Estimated by a model fitted to DFT

hexagonal Si₃N₄(101̄0) covered by Rb₂Se(110) by ML-r²SCAN+rVV10 → ideal work of separation (W_sep) 1.57 J/m2
Mo₂N(001) covered by V₃B₄(110) by ML-r²SCAN+rVV10 → ideal work of separation (W_sep) 4.53 J/m2
Ca(001) on a TiSi₂(001) (C54 structure) substrate by ML-r²SCAN+rVV10 (remark: this method has passed no lab check, and failed one on pairs that react) → separation work 1.72 J/m2
P63/mmc NiSb(10-10) on Fm-3m Ar(110) by ML-r²SCAN+rVV10 (remark: this method failed a lab check: work of separation) → ideal work of separation (W_sep) 0.12 J/m2
AgAlTe₂(101) covered by MgF₂(110) by ML-r²SCAN+rVV10 → ideal work of separation (W_sep) 0.61 J/m2
I4/mmm Pt2Si(101) on Fm-3m CaSe(100) by ML-r²SCAN+rVV10 (remark: this method failed a lab check: work of separation) → ideal work of separation (W_sep) 0.96 J/m2
Ta₂N(0001) covered by TaSb₂(101̄) by ML-r²SCAN+rVV10 → ideal work of separation (W_sep) 2.65 J/m2
R-3c Ti2O3(0001) on Fm-3m Li2Te(111) by ML-r²SCAN+rVV10 (remark: this method failed a lab check: work of separation) → ideal work of separation (W_sep) 0.41 J/m2
Ni₃P(110) covered by ScSi(111) by ML-r²SCAN+rVV10 → ideal work of separation (W_sep) 2.71 J/m2
Ta(100) covered by Mo₅Si₃(100) by ML-r²SCAN+rVV10 → ideal work of separation (W_sep) 4.82 J/m2
P-3m1 PtTe2(0001) on Cmcm Ta3N5(001) by ML-r²SCAN+rVV10 (remark: this method failed a lab check: work of separation) → ideal work of separation (W_sep) 0.69 J/m2
NaYS₂(0001) covered by PdHg(101) by ML-r²SCAN+rVV10 (remark: this method failed a lab check: work of separation) → ideal work of separation (W_sep) 0.44 J/m2
MoP(101̄0) covered by Zr₉S₂(001) by ML-r²SCAN+rVV10 → ideal work of separation (W_sep) 3.92 J/m2
LaPb₃(100) covered by NbC(100) by ML-r²SCAN+rVV10 → ideal work of separation (W_sep) 1.43 J/m2
In(001) covered by Pt(111) by ML-r²SCAN+rVV10 → ideal work of separation (W_sep) 3.06 J/m2
Cu₂ZnSnS₄(001) covered by B₁₃C₂(011̄2) by ML-r²SCAN+rVV10 (remark: this method failed a lab check: work of separation) → ideal work of separation (W_sep) 2.79 J/m2
SmSF(001) covered by HfSe₃(001) by ML-r²SCAN+rVV10 → ideal work of separation (W_sep) 0.29 J/m2
BiInO₃(110) covered by SnSe(010) (Cmcm) by ML-r²SCAN+rVV10 → ideal work of separation (W_sep) 0.48 J/m2
rock-salt NbN(100) covered by NbRu(101) by ML-r²SCAN+rVV10 → ideal work of separation (W_sep) 3.75 J/m2
Pt₆Si₅(001) covered by V₃Sb(111) by ML-r²SCAN+rVV10 → ideal work of separation (W_sep) 4.22 J/m2
Ta(110) covered by YbIn(111) by ML-r²SCAN+rVV10 → ideal work of separation (W_sep) 2.74 J/m2
I4/mcm W5Si3(100) on Pnma TiSi(210) by ML-r²SCAN+rVV10 → ideal work of separation (W_sep) 2.63 J/m2
DyCl₃(001) covered by Ni₂Ge(100) by ML-r²SCAN+rVV10 (remark: this method failed a lab check: work of separation) → ideal work of separation (W_sep) 0.56 J/m2
Fm-3m Ir2P(111) on P63/mmc InSe(0001) by ML-r²SCAN+rVV10 (remark: this method failed a lab check: work of separation) → ideal work of separation (W_sep) 1.25 J/m2